Every entry in this file is a machine-learned estimate of what the listed functional would return, not a calculated or measured result. Some random noise has been added.

According to surrogate DFT-HSE06, the binding energy for neutral pair from neutral constituents (positive means attraction) for the Ni-Al pair (Ni(i)–Al(i)) in zinc-blende Si0.5Ge0.5 (chemically ordered alloy) equals 0.8 eV.
The surrogate DFT-r2SCAN bulk-to-interface transfer energy (dopant energy at the best interface site minus that in the semiconductor) for a single nitrogen interstitial where a-Nb2O5 meets Si(001) (remark: an idealized interface; a learned potential made the glass) is -0.6 eV.
In the surrogate DFT-HSE06 description of the Be_Ga–Sc_i pair in CuAu-I ordered In0.5Ga0.5As (ordered alloy phase), the complex binding energy for neutral pair from neutral constituents (positive = bound) is 1.3 eV.
If you need the impurity-modified work of separation for RuAl(110) on W2C(111) with 6.1 atoms/nm² of zirconium where the two meet (remark: this method has passed no lab check, and failed one on pairs that react), surrogate r2SCAN+rVV10 gives about 3.6 J m-2.
For the titanium-sodium pair (Ti_Mo–Na_Mo) in 2H-molybdenum disulfide (P6₃/mmc, No. 194), the binding energy (positive if they attract) (between neutral defects) at the surrogate DFT-HSE06 level of theory is about 0.9 eV.
What does surrogate DFT-HSE06 give for the binding energy (positive if they attract) (between neutral defects) of a complex of a bismuth-for-selenium substitution and a hydrogen interstitial defect in cubic ZnSe? 2.6 eV.
Within surrogate DFT-r2SCAN, the interface segregation energy for an interface between LaGe and Ge(001) containing a single arsenic atom replacing Ge (remark: an idealized interface) comes to -1.3 eV.
Surrogate DFT-r2SCAN segregation energy (energy change on moving the dopant from inside the semiconductor to its most stable interface site) for a single carbon atom replacing Ge at the ZrGe/Ge(001) interface (remark: an idealized interface): about -0.96 eV.
We report the surrogate DFT-r2SCAN relaxed work of separation (impurity left on the energetically preferred surface) for the Bi(0001)/Sc2O3(110) interface after the addition of nitrogen at a dose of 2.9e14 cm^-2 (remark: not checked against measurements) as 0.0 J m-2.
